A machine-learned model estimated all of the following values to approximate the stated functional; they are not calculations or measurements. Some random noise has been added.

The ML-HSE value of the binding energy of the complex (neutral defects, energy released on pairing) for N on Si's site next to Ti on Si's site in diamond cubic Si (Fd-3m) is 1.80 eV.
Next is a Cᵢ-Ruᵢ pair in silicon-I, where ML-HSE puts the binding energy of the complex (isolated defects minus complex) for neutral defects at about 1.6 eV.
The table lists the ML-HSE Eb for neutral defects (positive = bound) for Cu on Si's site next to interstitial Nb in diamond cubic Si (Fd-3m) as 2.4 eV.
Result for the complex formed by interstitial Au and Sn on a lattice site in Si-I, ML-HSE level, pairing energy for neutral defects (energy released on pairing): 0.2 eV.
In ML-HSE, the pair binding energy for neutral defects (energy released on pairing) associated with W(Ge)-V(Ge) in zinc-blende Si0.5Ge0.5 (F-43m, ordered alloy phase) is 2.6 eV.
For reference, the ML-HSE overall binding energy for a single B2Sb2V defect in Ge (remark: all defects neutral) is 3.49 eV.
Entry for Ta on Si's site next to interstitial Ti in diamond cubic Si (Fd-3m): ML-HSE Eb (positive = bound) for neutral defects = about 1.8 eV.
This section concerns interstitial fluorine neighboring oxygen substituting for silicon in zinc-blende Si₀.₅Ge₀.₅ (ordered alloy phase), whose pair binding energy for neutral pair from neutral constituents (isolated defects minus complex) in ML-HSE is 1.7 eV.
[ML-HSE] The binding energy (positive if they attract) (between neutral defects) for the Cd_Ge–Au_Si complex in zinc-blende Si0.5Ge0.5 (an ordered alloy) is about 1.2 eV.
The cumulative binding energy that ML-HSE assigns to the SnAs3V cluster in diamond-cubic Ge (Fd-3m) (remark: all defects neutral) is about 5.1 eV.
For reference, the ML-HSE pairing energy for neutral defects (positive means attraction) for a defect pair of substitutional N and substitutional Be in elemental silicon-I is 2.10 eV.
The ML-HSE functional places the binding energy (positive if they attract) (between neutral defects) for the $\mathrm{Fe_{i}}$-$\mathrm{Au_{i}}$ complex in germanium (Ge) at about 0.8 eV.
In ML-HSE, the interstitial binding energy (relative to the existing neutral cluster and a distant neutral interstitial, positive if bound) associated with an extra Ni atom between lattice sites held at a vacancy with two S on neighbouring lattice sites in diamond-cubic germanium (#227) is 2.43 eV.
The predicted binding energy (positive if they attract) (between neutral defects) for Pt on Ge's site next to interstitial S in zinc-blende SiGe (F-43m, an ordered alloy), using ML-HSE, is 0.46 eV.
Density functional theory with ML-HSE puts the attachment energy (one extra neutral interstitial joining a neutral cluster, positive if bound) for an extra Ag atom between lattice sites attached to a vacancy decorated with three N on adjacent substitutional sites in Si at about 3.1 eV.
